These calculated values have been blurred a little, so none is exact.

Using approximate r2SCAN+rVV10, we find that the unrelaxed work of separation for ML HfSe2 contacted by Ta (110) (remark: the sheet didn't stay whole) is about 2.30 J/m².
For Sr on Zr's site next to Ta on Zr's site in monoclinic ZrO2 (P21/c), we find the approximate HSE06 transition level above valence band (-1/-2) to be 4.37 eV.
Turning to the Ga_Hf–Ga_Hf complex in ordered Hf0.5Zr0.5O2 (Pc, no. 7, ordered alloy structure) (remark: the host may rearrange around Ga_Hf–Ga_Hf(+1); a lower state of Ga_Hf–Ga_Hf(+1) may be missing; the host may rearrange around Ga_Hf(+1)), the approximate HSE06 binding energy (positive if they attract) (Ga_Hf(0) + Ga_Hf(+1) → Ga_Hf–Ga_Hf(+1)) amounts to about 2.0 eV.
Evaluating the lowest energy found relative to the nearest pair (charge -1, 5.67 Å apart) for the Cu_Ga–Si_Ga complex in zinc-blende GaAs (F-43m, no. 216) with approximate r2SCAN gives about -0.05 eV.
For the Ge_Zr–Sc_Zr complex in m-ZrO2, the binding energy (positive if they attract) (between neutral defects) expected from approximate HSE06 is 1.14 eV.
If approximate r2SCAN+rVV10 with HSE06 band edges is used for a BiITe/In2Se3-oct van der Waals heterostructure, the resulting electron barrier from the lower sheet into the upper is about 0.4 eV.
If you need the segregation energy at the deepest site for Pd in Ni at 550 K, approximate r2SCAN gives about -0.9 eV.
With the approximate r2SCAN functional, the free energy of segregation to grain boundaries for P-doped Ir at 800 K works out to -1.6 eV.
The approximate HSE06 functional places the transition level above valence band (+2/+1) for Ge on Al's site next to Zn on Al's site in alpha-Al2O3 (R-3c) at 0.14 eV.
[approximate r2SCAN] The free energy of segregation to grain boundaries for Os-doped Ta at 700 K is -0.16 eV.
For tin occupying Ge or Si lattice sites at the interface of germanium on (111)-oriented silicon (impurity sheet density 0.65×10¹⁴ cm⁻²), we find the approximate r2SCAN segregation energy (from the interior of Ge) to be -0.19 eV.
What does approximate r2SCAN+rVV10 give for the work of separation of Sb(0001) on AlF3(01−12) (rhombohedral trifluoride structure) (remark: this method failed a lab check: a work of adhesion's change between two substrates)? 0.3 J/m².
